Estimated by a model fitted to DFT

## HfO2 [Pca21], Na on Hf's site next to Sr on Hf's site
ML-predicted HSE06 results
binding energy (positive if they attract) (Na_Hf(-3) + Sr_Hf(-2) → Na_Hf–Sr_Hf(-5)): -0.81 eV

## β-trisilicon tetranitride, zirconium at the silicon position neighboring niobium at the silicon position
ML-predicted HSE06 results
binding energy (positive if they attract) (between neutral defects): 0.41 eV

## CuAu-I ordered InGaAs2 [P-4m2], Cd on In's site next to Ge on Ga's site, an ordered alloy
surrogate HSE06 results
binding energy (positive if they attract) (between neutral defects): 0.9 eV

## aluminium nitride, strontium at the aluminum position neighboring oxygen at the nitrogen position
ML-HSE06 results
binding energy (positive if they attract) (Fermi level at the valence band's top): 0.43 eV